Estimates for ideal, clean interfaces

Formula	Theory	Remark	Work of separation [J/m2]
Zr3O (0001) (R-3c) on a GaS (0001) (P6_3/mmc) substrate	ML-r²SCAN+rVV10	this method failed a lab check: work of separation	1.75
TaB (001) (Cmcm) on a TaC (100) (Fm-3m) substrate	ML-r²SCAN+rVV10	-	3.67